Machine-learning estimates, not calculations

4H-SiC (No. 186), Co diffusing interstitially, 3+ charge state / estimated r2SCAN meta-GGA / migration barrier: 2.99 eV